Source of all values: a machine-learned model estimating the named method's output, not calculations or measurements. Some random noise has been added.

Note that the estimated r2SCAN segregation energy per dopant atom for an interface between alpha-FeSi2 and Si(001) containing one Ta atom in an interstitial position (remark: an idealized interface) is about -1.9 eV.
In estimated r2SCAN, the dopant segregation energy (best interface site relative to the semiconductor interior, negative if the interface is preferred) associated with As on the Si sublattice at the Si(111) face beneath a layer of CrGe (remark: an idealized interface) is -1.0 eV.
We report the estimated r2SCAN interface segregation energy (referenced to the dopant inside the semiconductor, negative if the best interface site attracts it) for a single Na interstitial at the buried interface of Ca2N-covered Si(111) (remark: an idealized interface) as -0.8 eV.
At the estimated r2SCAN level, the segregation energy for substitutional Sb at the La/Ge(110) interface (remark: an idealized interface) is about -1.74 eV.
When interstitial C at the interface that Si(111) forms with Y5Ge3 (remark: an idealized interface) is treated with estimated r2SCAN, the interfacial dopant segregation energy is -3.52 eV.
